Estimates from a network trained on simulations (not simulated directly)

tetragonal Ba5Y8Ni4O21 (I4/m, no. 87) by ML-r2SCAN+U => ΔE to next VB (same spin) 0.03 eV
Cs2SiPd (Cmce) by ML-r2SCAN => m*_DOS (electrons) 1.4 m_0
hexagonal RhTe(10-10)/tetragonal HfSiS(001) by ML-r2SCAN+rVV10 => contact potential difference Φ(RhTe) − Φ(HfSiS) 0.1 eV
rhombohedral Y8NAs3Se3 (R-3m, no. 166) by ML-r2SCAN => lowest plasmon energy 16 eV